Estimates, from a fitted model

Subject: Lu7RbSe11 [Cmce, #64] ML-estimated band gap
Hi, the value is 1.6 eV.
Product: Li2GeIr
ML-estimated atomic volume Ω: 13.2 Å³
The ML-estimated room-temperature thermal conductivity of FeTl3Se3 equals 0.46 W/(m K).
yeah Y0.98La0.02 has an ML-estimated mean atomic volume of 33.8 Å³
Actually the ML-estimated band gap of Mg2BrN is 3.88 eV.
Students should remember that Fe2NiSe (P63/mmc) has an ML-estimated average atomic volume of 13.91 Å³/atom.
Li8Ce0.8Dy0.2O6 displays an ML-estimated bandgap of 3.65 eV.
Quick answer: EuSiNiSeS3 has a room-temperature ML-estimated band gap energy of 0.91 electronvolts.